# Values estimated by a neural network for materials that may not exist (not first-principles results)

When Ca4 N4 Ti1 (10$\bar{1}$) (No. 2) is calculated with ML-r2SCAN+rVV10, the VBM depth below vacuum is 2.56 eV. We ran ML-r2SCAN+U on As1 Bi1 Mn1 O5 (100) (No. 2) and found that its VBM depth below vacuum is 4.89 eV. We ran ML-r2SCAN on As2 La1 Se6 Y1 (10$\bar{1}$) (No. 14) and found that its VBM depth below vacuum is 5.21 eV. When the (001) surface of Cs2PuNpTe2Se2 (P2/m) is calculated with ML-r2SCAN+rVV10, the VBM depth below vacuum is 1.85 eV. We ran ML-r2SCAN+rVV10 on Al5 In4 Sb9 (116) (No. 119) and found that its VBM depth below vacuum is 4.98 eV. When K6 Mo2 O9 (110) (No. 225) is calculated with ML-r2SCAN, the VBM depth below vacuum is 3.86 eV. When O7 Ta2 Zn2 (100) (No. 2) is calculated with ML-r2SCAN+rVV10, the VBM depth below vacuum is 7.09 eV. We ran ML-r2SCAN+U+rVV10 on the (110) surface of LiMnVO4 (Pnma) and found that its VBM depth below vacuum is 5.94 eV. We ran ML-r2SCAN+rVV10 on the (001) surface of C14H19NO2 (P21) and found that its VBM depth below vacuum is 5.11 eV. When rubidium bromide (10$\bar{1}$0) (No. 186) is calculated with ML-r2SCAN, the VBM depth below vacuum is 5.82 eV. We ran ML-r2SCAN on the (010) surface of InGa3B4O12 (Cm) and found that its VBM depth below vacuum is 7.30 eV. We ran ML-r2SCAN on potassium diiodoargentate (010) (No. 15) and found that its VBM depth below vacuum is 5.66 eV.